Estimated by a model fitted to DFT

[surrogate r²SCAN+rVV10] nickel monosilicide (111) (Pnma)/cadmium cyanamide (11-20) (R-3m) stack (remark: this method failed a lab check: work of separation): work of separation = 1.37 J/m²
[surrogate r²SCAN+rVV10] indium monotelluride (111) (Fm-3m)/MgAu(111) (Pm-3m) stack: work of separation = 1.35 J/m²
[surrogate r²SCAN+rVV10] Pt3Sn(111)/niobium nitride (001) stack (remark: this method has passed no lab check, and failed one on pairs that react): work of separation = 2.41 J/m²
[surrogate r²SCAN+rVV10] Fm-3m NdS(100) on P-6m2 TaN(11-20): work of separation = 2.08 J/m²
[surrogate r²SCAN+rVV10] copper niobium sulfide (100) (P-43m)/magnesium sulfide (100) (Fm-3m) stack: work of separation = 0.85 J/m²
[surrogate r²SCAN+rVV10] F-43m CdSe(110) on Ibam SiSe2(010): work of separation = 0.19 J/m²
[surrogate r²SCAN+rVV10] I4/mmm In(110) on I-42d CdSnAs2(110) (remark: this method failed a lab check: work of separation): work of separation = 0.95 J/m²
[surrogate r²SCAN+rVV10] Pd(111) on TiSi2(001) (C54 structure) (remark: this method has passed no lab check, and failed one on pairs that react): work of separation = 4.27 J/m²
[surrogate r²SCAN+rVV10] sodium azide (11-20) (R-3m)/copper gallium sulfide (101) (I-42d) stack: work of separation = 0.91 J/m²
[surrogate r²SCAN+rVV10] tungsten disulfide (0001) (P63/mmc)/zinc metagermanate (0001) (R-3) stack: work of separation = 0.45 J/m²
[surrogate r²SCAN+rVV10] Pm-3m HoTl(110) on R-3c Ga2O3(01-12) (remark: this method failed a lab check: work of separation): work of separation = 2.17 J/m²
[surrogate r²SCAN+rVV10] cobalt disilicide (110) (Fm-3m)/magnesium sulfide (100) (Fm-3m) stack (remark: this method failed a lab check: work of separation): work of separation = 0.72 J/m²
[surrogate r²SCAN+rVV10] Ir3Si(001) (I4/mcm)/rhodium(100) (Fm-3m) stack: work of separation = 6.06 J/m²
[surrogate r²SCAN+rVV10] Fe3Al2Si4(010) (Cmcm)/iridium(111) (Fm-3m) stack: work of separation = 4.43 J/m²
[surrogate r²SCAN+rVV10] palladium monotelluride (0001) (P63/mmc)/RbSmSe2(0001) (R-3m) stack (remark: this method failed a lab check: work of separation): work of separation = 0.48 J/m²
[surrogate r²SCAN+rVV10] Ti5Al2C3(0001) (R-3m)/barium hexafluoronickelate(IV) (11-20) (R-3m) stack (remark: this method failed a lab check: work of separation): work of separation = 5.94 J/m²
[surrogate r²SCAN+rVV10] copper dialuminide (110) (I4/mcm)/antimony triiodide (01-12) (R-3) stack (remark: this method failed a lab check: work of separation): work of separation = 0.81 J/m²
[surrogate r²SCAN+rVV10] iron diarsenide (010) (Pnnm)/aluminum arsenide (110) (F-43m) stack: work of separation = 0.82 J/m²
[surrogate r²SCAN+rVV10] Tl(0001) on Ga2O3(11−20) (corundum structure) (remark: this method failed a lab check: a work of adhesion's change between two substrates): work of separation = 0.67 J/m²
[surrogate r²SCAN+rVV10] I4/mcm Hf2Ge(112) on P-3m1 ZrTe2(0001): work of separation = 1.51 J/m²
[surrogate r²SCAN+rVV10] Ti3InN(110) (Pm-3m)/zirconium germanate (001) (I41/a) stack (remark: this method failed a lab check: work of separation): work of separation = 3.15 J/m²
[surrogate r²SCAN+rVV10] zirconium monotelluride (10-10) (P-6m2)/molybdenum mononitride (10-10) (P63mc) stack: work of separation = 0.77 J/m²
[surrogate r²SCAN+rVV10] SnF3(110) (Fm-3m)/zinc telluride (110) (F-43m) stack: work of separation = 0.34 J/m²
[surrogate r²SCAN+rVV10] gold(001)/Sr-terminated strontium stannate (010) stack (remark: this method failed a lab check: a work of adhesion's change between two substrates): work of separation = 0.96 J/m²
[surrogate r²SCAN+rVV10] chromium(110)/potassium tantalate (110) stack (remark: this method failed a lab check: a work of adhesion's change between two substrates): work of separation = 1.89 J/m²
[surrogate r²SCAN+rVV10] HfMo2(110) (Fd-3m)/silver(111) (Fm-3m) stack: work of separation = 2.98 J/m²
[surrogate r²SCAN+rVV10] P4/nmm CuMnAs(100) on I41/amd Sn(110): work of separation = 1.56 J/m²
[surrogate r²SCAN+rVV10] P6/mmm TiB2(10-12) on P63/m Nb3S4(11-20): work of separation = 2.16 J/m²
[surrogate r²SCAN+rVV10] ErMg(110) (Pm-3m)/HZO(001) (P-1) [baddeleyite (001)] stack (remark: this method failed a lab check: work of separation): work of separation = 2.23 J/m²
[surrogate r²SCAN+rVV10] iridium(111) (Fm-3m)/lanthanum gallate (110) (Pnma) stack (remark: this method failed a lab check: work of separation): work of separation = 1.49 J/m²
[surrogate r²SCAN+rVV10] Pm-3m Cu3Au(110) on P4/mbm Nb3B2(110): work of separation = 3.91 J/m²
[surrogate r²SCAN+rVV10] F-43m Li2AgSb(100) on Fm-3m RbCl(100): work of separation = 0.49 J/m²